# Machine-learning estimates for materials that may not exist (not calculations)

Calculations on the interface of Pb0.5Sr0.5SnO3 with Na0.5K0.5NbO3, strained to SrSnO3 (001) with an ML model of a dielectric-dependent hybrid + spin-orbit coupling (remark: this method failed a lab check) yield a valence band discontinuity ΔE_v (positive if higher in Sr0.5Pb0.5SnO3) of 0.31 eV.
Calculations on La2Pt6Al (space group R-3m, #166) with ML-r2SCAN yield a bulk modulus B of 156 GPa.